Calculated results with some random noise added

{"formula": "monoclinic HfO2", "sg": "P21/c", "case": "complex of C at an O site and S substituting for O", "xc": "approximate HSE06", "remark": "a level of C_O–S_O may be missing", "pair binding energy at total charge +2 [eV]": 1.46}